Approximate values: calculated results with some random noise added.

Estimated metastable ε(−/2−) − E$_v$ for Al on Hf's site next to Al on Hf's site in HfO2 (Pca21) (approximate HSE06): 1.4 eV.
With exchange and correlation described by approximate r2SCAN, the E(solute at interface) − E(solute in bulk In$_{0.5}$Ga$_{0.5}$P) for Be in place of Ga or In at the interface of In0.5Ga0.5P on GaAs(001) (0.78×10¹⁴ per cm²) is about -0.2 eV.
The predicted E$_c$ − ε(+/0) for a lithium–tin defect pair (Li$_{\mathrm{i}}$–Sn$_{\mathrm{Si}}$) in α-quartz silicon dioxide (P3$_2$21, trigonal), using approximate HSE06, is about 3.18 eV.
Approximate r2SCAN+rVV10 with HSE06 band edges puts the valence band discontinuity ΔE$_v$ (positive if higher in GeSe) for the orthorhombic GeSe(100)/monoclinic ZnWO$_4$(010) heterojunction at about 3.4 eV.
For Li on Zn's site next to W on In's site in InGaZnO4 (P2/m, an ordered alloy), the E$_c$ − ε(2+/+) at the approximate HSE06 level of theory is about 0.5 eV.
For the Φ$_{Bn}$ of LaSn3 on c-BN(110) (remark: this method failed its lab check), approximate r2SCAN with HSE06 band edges yields 2.35 eV.
We report the approximate r2SCAN+rVV10 work of separation for the hexagonal Cd(0001)/cubic CaF$_2$(111) interface (remark: this method failed a lab check: work of separation) as about 0.35 J/m².
For a vacancy–oxygen defect pair (Va$_{\mathrm{Mo}}$–O$_{\mathrm{S}}$) in 2H-molybdenum disulphide, the lowest calculated energy vs. the NN pair (charge 0, separation 4.61 Å) expected from approximate r2SCAN is 0.2 eV.
Going by approximate HSE06 with spin–orbit coupling, the change in electron Schottky barrier height for Se_Si at the a-Ti$_{0.33}$(Si,Ge)0.67/Si$_{0.5}$Ge$_{0.5}$ contact (sample 4, plane 4, site 1, neighbours: 1 Ge, 3 Si) should be -0.45 eV.
Entry for interstitial germanium diffusion in zinc(II) selenide (ZnSe) (q=0): approximate HSE06 three-dimensional migration energy = about 0.12 eV.
The value we adopt for the approximate HSE06 metastable ε(−/2−) − E$_v$ of a hydrogen–silicon defect pair (H$_{\mathrm{i}}$–Si$_{\mathrm{N}}$) in β-silicon nitride is about 3.74 eV.
